1. cubic rubidium hexafluoroplatinate(IV) (Rb2PtF6) [Fm-3m, #225], interstitial fluorine (F_{i}): ML-r2SCAN with HSE06 band edges (remark: further charges may be stable) acceptor ionization energy (-/0) 2.5 eV
2. tetragonal Cd2TeSe [I-42d, #122], iron dopant on a cadmium site (Fe_{Cd}): ML-r2SCAN+rVV10 with HSE06 band edges (remark: further charges may be stable) acceptor ionization energy (-/0) 1.8 eV